KNbO3/La0.5Bi0.5Al0.25In0.75O3 heterojunction grown on YScO3(001)
functional: an ML model of a dielectric-dependent hybrid with spin–orbit coupling
remark: this method failed a lab check
electron barrier from the first layer into the second: 1.76 eV